Estimates for ideal, clean interfaces

I41md NbP(101) on I4/mmm Tb2O2Te(103) by surrogate r2SCAN+rVV10 (remark: this method failed a lab check: work of separation) → ideal work of separation (W_sep) 1.3 J/m^2